Estimates from a network trained on simulations for materials that may not exist.

crystal	space group	case	method	result
MnNbO$_4$ (manganese niobium oxide)	C2/m	at T = 300 K	ML-r2SCAN	isotopically pure κ$_{ph}$ 8 W/m-K
AgRbS4	P2/c	at 300 K	ML-r2SCAN	isotopically pure κ$_{ph}$ 0.6 W/m-K
Hf2CaPd4Sb4	I-42m	at 300 K	ML-r2SCAN	isotopically pure κ$_{ph}$ 4 W/m-K
SiAgC$_2$N$_3$O	Pbca	at T = 300 K	ML-r2SCAN	isotopically pure κ$_{ph}$ 1.2 W/m-K
CH$_5$O$_3$P	P2$_1$/c	-	ML-r2SCAN	directionally averaged lattice thermal conductivity κ$_l$ at room temperature for a monoisotopic composition (Peierls–Boltzmann equation, r2SCAN) 2.0 W/m-K
B$_{21}$H$_{22}$C$_7$Cl$_2$O$_4$	C2	at T = 300 K	ML-r2SCAN+rVV10	isotopically pure κ$_{ph}$ 1.9 W/m-K
Al5KO16Si2Ti2	P-1	-	ML-r2SCAN	directionally averaged lattice thermal conductivity κ$_l$ at room temperature for a monoisotopic composition (Peierls–Boltzmann equation, r2SCAN) 7 W/m-K
SrCaTe$_2$ (strontium calcium telluride)	R$\bar{3}$m	at T = 300 K	ML-r2SCAN+rVV10	isotopically pure κ$_{ph}$ 7 W/m-K
AgZn$_2$InS$_4$ (silver zinc indium sulfide)	I$\bar{4}$	temperature: 300	ML-r2SCAN	directionally averaged lattice thermal conductivity κ$_l$ at room temperature for a monoisotopic composition (Peierls–Boltzmann equation, r2SCAN) 4 W/m-K
CaGeF	R$\bar{3}$m	at T = 300 K	ML-r2SCAN	isotopically pure κ$_{ph}$ 5 W/m-K
Si(RuO$_3$)$_2$	P$\bar{4}$2c	-	ML-r2SCAN	directionally averaged lattice thermal conductivity κ$_l$ at room temperature for a monoisotopic composition (Peierls–Boltzmann equation, r2SCAN) 29 W/m-K
Ca$_2$Hf$_2$Pa$_4$Se$_{17}$ (calcium hafnium protactinium selenide)	C2/m	-	ML-r2SCAN+rVV10	directionally averaged lattice thermal conductivity κ$_l$ at room temperature for a monoisotopic composition (Peierls–Boltzmann equation, r2SCAN) 1.9 W/m-K
K$_2$Mo$_3$S$_{13}$ (potassium molybdenum sulfide)	P31m	-	ML-r2SCAN+rVV10	directionally averaged lattice thermal conductivity κ$_l$ at room temperature for a monoisotopic composition (Peierls–Boltzmann equation, r2SCAN) 0.8 W/m-K
C$_4$H$_{10}$BClN$_2$O	P$\bar{1}$	at T = 300 K	ML-r2SCAN	isotopically pure κ$_{ph}$ 1.4 W/m-K
BaMg2P2	P-3m1	at 300 K	ML-r2SCAN+rVV10	isotopically pure κ$_{ph}$ 7 W/m-K
AgAuIn$_2$S$_4$ (silver gold indium sulfide)	I$\bar{4}$	-	ML-r2SCAN	directionally averaged lattice thermal conductivity κ$_l$ at room temperature for a monoisotopic composition (Peierls–Boltzmann equation, r2SCAN) 0.4 W/m-K